Estimates for ideal, clean interfaces

When Fm-3m YH2(110) on P6/mmm NbB2(0001) is calculated with ML-estimated r²SCAN+rVV10, the work of separation (WoS) is 2.44 J m⁻².
We ran ML-estimated r²SCAN+rVV10 on Fm-3m Co(100) on Pm-3m KMgH3(110) (remark: this method failed a lab check: work of separation) and found that its work of separation (WoS) is 1.56 J m⁻².
We ran ML-estimated r²SCAN+rVV10 on a VB(111) [Cmcm]/CaSe(100) [Fm-3m] junction (remark: this method failed a lab check: work of separation) and found that its work of separation (WoS) is 1.08 J m⁻².
We ran ML-estimated r²SCAN+rVV10 on a Hf5Te4(110) [I4/m]/CaPdF6(01-12) [R-3] junction (remark: this method failed a lab check: work of separation) and found that its work of separation (WoS) is 3.02 J m⁻².
We ran ML-estimated r²SCAN+rVV10 on an In(101) [I4/mmm]/RbSmO2(10-11) [R-3m] junction (remark: this method failed a lab check: work of separation) and found that its work of separation (WoS) is 0.44 J m⁻².
When Fm-3m Cu(111) on R-3m AgScO2(11-20) is calculated with ML-estimated r²SCAN+rVV10 (remark: this method failed a lab check: work of separation), the work of separation (WoS) is 1.27 J m⁻².
When a HfTe2(0001) [P-3m1]/LuIr2(111) [Fd-3m] junction is calculated with ML-estimated r²SCAN+rVV10, the work of separation (WoS) is 1.4 J m⁻².
We ran ML-estimated r²SCAN+rVV10 on a Nb(110) [Im-3m]/Dy(10-10) [P63/mmc] junction and found that its work of separation (WoS) is 2.83 J m⁻².
We ran ML-estimated r²SCAN+rVV10 on a Co2MnGa(100) [Fm-3m]/Co2MnSi(111) [Fm-3m] junction and found that its work of separation (WoS) is 4.81 J m⁻².
When a GeO2(101) [P42/mnm]/YAlO3(110) [Pnma] junction is calculated with ML-estimated r²SCAN+rVV10, the work of separation (WoS) is 2.08 J m⁻².
When CuAu(101) on a X2 oxyorthosilicate-type Y2SiO5(001) substrate is calculated with ML-estimated r²SCAN+rVV10 (remark: this method failed a lab check: a work of adhesion's change between two substrates), the interfacial cleavage energy is 0.88 J m⁻².
We ran ML-estimated r²SCAN+rVV10 on Fm-3m Ir(110) on Cmcm LaRh(001) and found that its work of separation (WoS) is 3.96 J m⁻².
When a PrScO3(100) [Pnma]/InGaSb2(100) [P-4m2] [zincblende (110)] junction is calculated with ML-estimated r²SCAN+rVV10, the work of separation (WoS) is 0.68 J m⁻².
We ran ML-estimated r²SCAN+rVV10 on an AlN(11-20) [P63mc]/LiZnN(110) [F-43m] junction and found that its work of separation (WoS) is 1.42 J m⁻².
We ran ML-estimated r²SCAN+rVV10 on a FePt(100) [P4/mmm]/Nb2AlC(0001) [P63/mmc] junction and found that its work of separation (WoS) is 5.42 J m⁻².
When Fm-3m HoN(100) on I-42m Zr3GeO8(001) is calculated with ML-estimated r²SCAN+rVV10, the work of separation (WoS) is 1.81 J m⁻².
We ran ML-estimated r²SCAN+rVV10 on an YFeO3(110) [Pnma]/K2S(111) [Fm-3m] junction and found that its work of separation (WoS) is 1.22 J m⁻².
We ran ML-estimated r²SCAN+rVV10 on I4/mmm OsAl2(001) on P2/c InTaO4(010) and found that its work of separation (WoS) is 2.34 J m⁻².
When Cu(001) on a N-terminated TaN(11−21) (ε-TaN type) substrate is calculated with ML-estimated r²SCAN+rVV10 (remark: this method has passed no lab check, and failed one on pairs that react), the interfacial cleavage energy is 2.46 J m⁻².
When an Au(111) [Fm-3m]/BaO(100) [Fm-3m] junction is calculated with ML-estimated r²SCAN+rVV10 (remark: this method failed a lab check: work of separation), the work of separation (WoS) is 0.75 J m⁻².
We ran ML-estimated r²SCAN+rVV10 on Fm-3m ThP(100) on I-42d MgGeAs2(110) (remark: this method failed a lab check: work of separation) and found that its work of separation (WoS) is 1.21 J m⁻².
When CuAu(101) on an orthorhombic perovskite-type NaTaO3(010) substrate is calculated with ML-estimated r²SCAN+rVV10 (remark: this method failed a lab check: a work of adhesion's change between two substrates), the interfacial cleavage energy is 0.63 J m⁻².
We ran ML-estimated r²SCAN+rVV10 on an Ir(111) [Fm-3m]/CoSi2(110) [Fm-3m] junction and found that its work of separation (WoS) is 4.8 J m⁻².
When a TaSe3(001) [P21/m]/YScO3(110) [Pnma] junction is calculated with ML-estimated r²SCAN+rVV10 (remark: this method failed a lab check: work of separation), the work of separation (WoS) is 0.54 J m⁻².